# Approximate values from a learned model for possibly hypothetical materials (not first-principles results)

Formula; Space group; System; Method; Remark; Result
rhombohedral ZnInAlO4(01-18); R3m; from the bulk band edges; ML-r²SCAN; -; valence band maximum below the vacuum level 6.25 eV
monoclinic Ta3NbMo2Ir2As4; Pm; -; ML-r²SCAN; -; elastic shear modulus 92 GPa
BaPt electrode on a-ZrO2, with 2 O/nm² at the interface; -; -; ML-r²SCAN; "a learned potential made the glass; this method failed a lab check"; Φ_m,eff 3.65 eV
melt-quenched amorphous Zn29.7Ge11.4Al2.6O56.3; -; -; ML-r²SCAN+rVV10; a learned potential made the glass; material density 5.04 g/cm³
melt-quenched amorphous W15.6Hf11.8B2.1O64.9N5.6; -; -; ML-r²SCAN with HSE06's shift; "a learned potential made the glass; this method failed a lab check"; estimated Tauc gap energy E_T 3.86 eV
tetragonal ScPdZn; I4mm; -; ML-r²SCAN; -; bulk modulus K 115 GPa
Ba0.5Pb0.5HfO3–PbSnO3 heterointerface on a (001) GdScO3 substrate; -; -; an ML model of a dielectric-dependent hybrid with spin–orbit coupling; this method failed a lab check; VBM of the first layer relative to the second layer 0.10 eV
Al2O3; R-3c; Fe on Al's site; ML-r²SCAN; further charges may be stable; (+/0) level relative to the valence band maximum 1.52 eV
La2SiO5; P-1; O vacancy; ML-DD-RSH-CAM; further charges may be stable; (+/0) level relative to the valence band maximum 5.62 eV
monoclinic ThZr3Nb2O12; C2; -; ML-r²SCAN; -; electronic contribution to the dielectric constant 6.11
CsH2Br; Pmmn; -; ML-r²SCAN+rVV10; -; CBM effective mass 0.68 m_e
Mg2MnGeO6; R3; -; ML-r²SCAN+U; -; bulk modulus K 198 GPa
orthorhombic Ca3AlN3; Cmcm; -; ML-r²SCAN; -; hole effective mass m_h* 1.02 m_e
tetragonal lithium gallium telluride (LiGaTe2); I-42d; (110) facet; ML-r²SCAN; -; valence band maximum below the vacuum level 5.77 eV
monoclinic TlScF4(31-1); C2/c; -; ML-r²SCAN+rVV10; -; E_surf 0.44 J/m²
monoclinic ZnBe2Se3; Cc; N on the Se site (NSe), in the growth that favours it most; ML-r²SCAN with HSE06 band edges; further charges may be stable; defect formation enthalpy with the Fermi energy at midgap 1.24 eV
ordered inverse spinel zinc orthotitanate; -; carriers: electrons; ML-HSE06 with spin-orbit coupling where it matters; -; CBM effective mass 1.67 m_e
BiSmS3; R3c; neutral S vacancy, S-rich; ML-r²SCAN; -; energy of formation 2.45 eV
monoclinic C14H19ClO; P21/m; pair of C_Cl and Cl_C antisite defects, charge: 0; ML-r²SCAN+rVV10; -; antisite pair formation energy (nearby sites) 2.88 eV
crystalline NiWN2 on amorphous ZrO2; -; -; ML-r²SCAN; "a learned potential made the glass; this method failed a lab check"; Φ_m,eff 4.11 eV
PtTc electrode on a-HfO2; -; -; ML-r²SCAN; a learned potential made the glass; rigid work of separation 2.19 J/m²
triclinic BaTl6Sn3Te10; P-1; Te_{i} diffusion, path: the easiest; ML-HSE06 on a learned potential's paths; -; migration energy ΔE_m 0.51 eV
SrHfO3–PbZr0.75Ti0.25O3 heterointerface on a (001) CaZrO3 substrate; -; -; an ML model of a dielectric-dependent hybrid with spin–orbit coupling; this method failed a lab check; VBM of the first layer relative to the second layer -1.35 eV
crystalline Nb3HfN4 electrode on a-HfO2; -; -; ML-r²SCAN; a learned potential made the glass; rigid work of separation 2.02 J/m²